Surrogate-model predictions

Calculations on a Sb_Zr substitution beside an aluminum atom occupying a zirconium site in monoclinic ZrO2 with ML-predicted HSE06 yield a binding energy (positive if they attract) (Al_Zr(+1) + Sb_Zr(+1) → Al_Zr–Sb_Zr(+2)) of 0.12 eV. Calculations on magnesium on the aluminum site next to a tantalum atom occupying an aluminum site in α-Al2O3 with estimated HSE06 yield an energy lowering upon pairing, Mg_Al(-1) + Ta_Al(+1) → Mg_Al–Ta_Al(0) of 0.59 eV. With ML-predicted HSE06, we obtain for N at a site normally held by Si as a nearest neighbour of Re substituting for Si in silicon a fixed-charge binding energy for N_Si(0) + Re_Si(+1) → N_Si–Re_Si(+1) of 2.01 eV. Calculations on Lu on Sn's site next to interstitial Li in tetragonal rutile SnO2 with estimated HSE06 yield a binding energy of the pair in charge state 0 of 0.59 eV. With estimated HSE06, we obtain for a complex of nitrogen substituting for oxygen and scandium at an yttrium site in cubic Y2O3 (Ia-3) a binding energy (positive if they attract) (between neutral defects) of 0.22 eV. Calculations on a nearest-neighbor pair of substitutional Te on the Si sublattice and Be at a Si site in 4H-SiC with ML-estimated HSE06 yield a binding energy (positive if they attract) (Fermi level at the conduction band's bottom) of 0.57 eV. Calculations on the Ga_Zr-La_Hf complex in HfZrO4 (Pc) (an ordered alloy) with ML-estimated HSE06 yield a binding energy when E_F lies at mid-gap of 0.13 eV. With ML-predicted HSE06, we obtain for O substituting for Hf in the first coordination shell of the Al-on-Hf substitution in HfO2 (Pca21) a charge-conserving binding energy for Al_Hf(-1) + O_Hf(-1) → Al_Hf–O_Hf(-2) of 0.49 eV. Calculations on a complex of Mn on the Al sublattice and Sn on the Al sublattice at nearest-neighbour separation in wurtzite AlN (P63mc) with ML-predicted HSE06 yield a pair binding energy for a Fermi level at the valence band's top of -1.05 eV. With ML-estimated HSE06, we obtain for the nearest-neighbour configuration of a single C interstitial and one S atom in place of a host O atom in α-quartz SiO2 a charge-neutral pair binding energy of 1.07 eV. Calculations on Zn at a Mg site paired with Zr replacing a Mg atom in MgO (Fm-3m) with ML-estimated HSE06 yield a binding energy (positive if they attract) (Zn_Mg(+1) + Zr_Mg(+2) → Zn_Mg–Zr_Mg(+3)) of -0.63 eV. Calculations on a nearest-neighbor pair of a lanthanum atom occupying a strontium site and barium substituting for strontium in tetragonal SrTiO3 with ML-estimated HSE06 yield a binding energy in the neutral charge state of -0.22 eV. With ML-estimated HSE06, we obtain for C on O's site next to interstitial Co in wurtzite ZnO (P63mc) a pair binding energy at total charge 0 of 1.24 eV. Calculations on Be on Ge's site next to Br on Si's site in zinc-blende SiGe (F-43m) (an ordered alloy) with ML-HSE06 yield a complex binding energy with E_F at the conduction band's bottom of 0.98 eV. Calculations on the first-neighbour pair formed by the Co_i defect and the La monovacancy in A-type La2O3 with surrogate HSE06 yield an energy lowering upon pairing, v_La(-3) + Co_i(+3) → v_La–Co_i(0) of 3.19 eV. Calculations on La on the In site next to a Sn_In substitution in CuAu-I ordered InGaAs2 (an ordered alloy) with ML-estimated HSE06 yield a binding energy with pair and constituents neutral of 0.01 eV. With ML-HSE06, we obtain for the first-neighbour pair formed by the Fe_i defect and the O vacancy in fluorite CeO2 an energy released by the reaction v_O(+2) + Fe_i(+1) → v_O–Fe_i(+3) of 0.29 eV. With ML-estimated HSE06, we obtain for a Se_O substitution paired with a Ni interstitial in α-BeO a fixed-charge binding energy (q = +1) of 0.59 eV. With ML-predicted HSE06, we obtain for the Ga-on-Mo substitution next to one P atom in place of a host S atom in 2H-MoS2 (P63/mmc) a binding energy for all-neutral constituents of 0.87 eV. With ML-predicted HSE06, we obtain for the Co interstitial next to one Na atom in an interstitial position in zircon-type HfSiO4 a binding energy in the neutral charge state of 1.77 eV. Calculations on the O interstitial and Be on the Ge sublattice side by side in germanium with surrogate HSE06 yield a binding energy at E_F = mid-gap of 0.45 eV. Calculations on Zr on the Si sublattice directly beside one Br atom in place of a host N atom in β-Si3N4 with estimated HSE06 yield a pair binding energy at total charge -1 of 1.04 eV. With surrogate HSE06, we obtain for the Co_i-K_i pair in β-Ga2O3 a binding energy associated with Co_i(+1) + K_i(+1) → Co_i–K_i(+2) of -0.3 eV. Calculations on the Cu_Si-I_O pair in Si2N2O (Cmc21) with ML-estimated HSE06 yield a binding energy for Cu_Si(0) + I_O(+1) → Cu_Si–I_O(+1) of 2.95 eV.